Surrogate-model predictions

Formula, Space group, Case, Functional, Remark, Result
4H-SiC, -, "vacancy-mediated vanadium diffusion on the silicon sublattice, neutral", surrogate r²SCAN, -, migration barrier 4.9 eV
monoclinic HfO2, P21/c, interstitial F and substitutional B on the Hf site side by side, ML-predicted HSE06, shallow levels aren't counted, E(-1/-2) − E_VBM 1.84 eV
β-Ga2O3, -, C_i defect next to a single Zn atom replacing Ga, ML-estimated HSE06, shallow levels aren't counted, +3/+1 level below the conduction band minimum 3.74 eV
zinc-blende GaAs, -, O atom occupying an As site next to Se substituting for As, ML-HSE06, -, binding energy (positive if they attract) (between neutral defects) 1.16 eV
α-Al2O3, -, first-neighbour pair formed by the C_Al substitutional defect and the Fe-on-Al substitution, ML-predicted HSE06, shallow levels aren't counted, transition level above valence band (-1/-2) 5.14 eV
monoclinic ZrO2, -, complex of a phosphorus atom occupying an oxygen site and a Ti_Zr substitution, ML-HSE06, shallow levels aren't counted, ε(+5/+3) above the valence band maximum 2.11 eV
GaN, P63mc, "migration of interstitial bromine, wurtzite, charge +3", ML-estimated HSE06, -, migration barrier 1.46 eV
diamond cubic Si, Fd-3m, 1NN complex of Ag on the Si sublattice with the Ca_Si substitutional defect, ML-estimated HSE06, -, binding energy (positive if they attract) (Ag_Si(0) + Ca_Si(0) → Ag_Si–Ca_Si(0)) 2 eV
wurtzite AlN, -, Cr_i-H_i pair, surrogate HSE06, shallow levels aren't counted, ε(0/-1) referenced to the valence band edge 4.71 eV